# Values estimated by a neural network for known or invented materials (not calculations)

[ML-r²SCAN+rVV10] Fr2KP (F-43m): estimated electronic band gap = 0.6 eV